These calculated values have been blurred a little, so none is exact

Within approximate HSE06, an Y-on-Zr substitution in HZO (HfZrO4) (Pc) (ordered alloy phase) is found to have an acceptor ionization energy (0/1-) of 0.66 eV.
Within approximate HSE06, a C-on-O substitution next to a Nb-on-Hf substitution in monoclinic hafnia (P21/c) is found to have a (2-/3-) thermodynamic transition level above the valence band edge of 5.16 eV.
Within approximate HSE06, a Zn-on-Ga substitution next to a Li interstitial defect in wurtzite gallium nitride is found to have a pairing energy (Zn_{Ga}^1- + Li_{i}^1+ -> (Zn_{Ga}–Li_{i})^0, energy released on pairing) of 0.88 eV.
A Mg-on-Si substitution next to a Sn-on-Si substitution in α-quartz silica was studied in approximate HSE06, where its (1-/2-) thermodynamic transition level below the conduction band edge equals 4.71 eV.
Within approximate HSE06, an Al substitutional next to a C substitutional in germanium-I is found to have a pairing energy (E_F = E_v + E_g/2, energy released on pairing) of 0.87 eV.
Within approximate HSE06, Sn on In's site next to interstitial O in bixbyite In2O3 (Ia-3) is found to have a (2+/1+) thermodynamic transition level above the valence band edge of 0.54 eV.
P on Se's site next to P on Se's site in 2H-WSe2 (P63/mmc) was studied in approximate HSE06 (remark: P_Se–P_Se(0) has its parts in two layers), where its pairing energy (P_{Se}^0 + P_{Se}^0 -> (P_{Se}–P_{Se})^0, energy released on pairing) equals 0.03 eV.
Sb on Si's site next to Sn on Ge's site in zinc-blende SiGe (F-43m) (an ordered alloy) was studied in approximate HSE06 (remark: Sn_Ge(0) can rearrange into a lower defect), where its pairing energy (n-type limit, E_F = E_c, energy released on pairing) equals 0.29 eV.
B_{i} diffusion in bixbyite yttria (Ia-3) (+3 charge state) was studied in approximate r2SCAN, where its 3D migration energy barrier E_m equals 1.86 eV.
A Mg substitutional next to a Sn substitutional in cubic diamond (carbon) was studied in approximate HSE06, where its (1+/0) thermodynamic transition level above the valence band edge equals 0.7 eV.
Within approximate r2SCAN, diffusion of O-site S via O vacancies in wurtzite zinc oxide (P63mc) (+2 charge state) is found to have a 2D migration barrier in the (0 0 1) plane of 1.83 eV.
F on O's site next to Zr on Al's site in alpha-Al2O3 (R-3c) was studied in approximate HSE06 (remark: some electrons of F_O–Zr_Al(-3) may be the host's own), where its pairing energy (F_{O}^1- + Zr_{Al}^1- + e⁻ -> (F_{O}–Zr_{Al})^3-, energy released on pairing) equals 2.99 eV.
A H interstitial defect in sinoite (disilicon dinitride oxide) was studied in approximate HSE06, where its (1+/1-) thermodynamic transition level above the valence band edge equals 3.73 eV.
Within approximate HSE06, a vacancy of Hf next to interstitial H in HfSiO4 (I41/amd) (remark: the host may rearrange around v_Hf–H_i(+1)) is found to have a pairing energy (V_{Hf}^0 + H_{i}^1+ -> (V_{Hf}–H_{i})^1+, energy released on pairing) of 1.84 eV.
Within approximate r2SCAN, O_{i} diffusion in bcc molybdenum (Im-3m) is found to have a 3D migration energy barrier E_m of 0.42 eV.
A C substitutional next to a Cu interstitial defect in diamond cubic silicon was studied in approximate HSE06 (remark: C_Si–Cu_i(0) is lower with its parts further apart), where its pairing energy (neutral defects, energy released on pairing) equals -0.07 eV.